Estimates, from a fitted model

# ML-estimated index n; ML-estimated band gap [electron volts]; ML-estimated heat of formation [eV per atom]; ML-estimated indentation hardness [HV]
Ca2 Cl3 I4 K3, 1.7 5.63 -2.11 40
Cl2 H4 Mg1 O4 Pb2, 1.9 4.16 -1.41 160
Ge1 Mn1 O9 Ru3, 2.5 0.73 -1.44 1200
Co1 H12 O14 Se2 Tl2, 1.7 3.35 -0.97 120
Sr2CaAl2NiF14, 1.4 5.94 -3.75 390
Ag1 Ge2 P2 Rb1, 3.2 1.35 -0.26 340
H8 Lu6 O16 Sr9, 1.9 4.43 -2.72 551
BeSc$_{0.5}$Cr$_{1.5}$O$_{4}$, 2.2 3.17 -2.84 1600
Cs2Zn2(SO4)3, 1.6 6.37 -1.85 280
Al1 P7 Si3 Zn3, 3.0 2.08 -0.47 1000
Cd2 K2 O12 Te3, 1.9 3.02 -1.41 490
Bi$_{1.9}$Eu$_{0.1}$O$_{3}$, 2.5 2.92 -1.35 350
Mo1 Na2 O3, 2.2 1.51 -2.04 518
Cl3 F4 N1 Zn1, 1.6 3.81 -0.96 66
C6 La4 N18 Sr9, 2.1 3.20 -1.12 420
F4 H8 N2 Te1, 1.6 4.08 -0.98 80
germanium carbide, 2.8 2.58 0.12 2500
Cl18 Cs7 Pd2 Tb1, 1.8 1.57 -1.80 100
F4 H4 K2 O2 S1, 1.4 6.91 -1.83 74
Ca2 O6 Sr1 Te1 (P2$_{1}$/c, #14), 1.8 4.07 -2.70 633
F2 Mg7 O12 Ru3 (Pnma, #62), 2.1 1.50 -2.42 1000
CdTe0.94S0.06, 2.7 1.46 -0.52 71
Tb$_{1.96}$Al$_{0.04}$O$_{3}$, 2.0 4.85 -3.85 800
Ca2Mg6Sn3TeSe13, 2.6 1.83 -1.17 240
Ba1 Br6 C1 K3, 1.7 4.32 -1.68 61
Br4 H8 N2 Pd1, 1.9 1.89 -0.51 110
selenium dibromide, 2.4 2.30 -0.21 59
Gd6Ta4Te3O16, 2.5 1.74 -3.15 589
Br3 H4 Mg1 N1, 1.7 5.61 -0.95 73
Cl4 H4 Ni1 O2 Rb2, 1.6 3.93 -1.40 130
Al1 Ba2 N1 Si1, 3.2 0.52 -0.69 400
B1 H1 In1 K1 O9 P2, 1.6 5.31 -2.37 440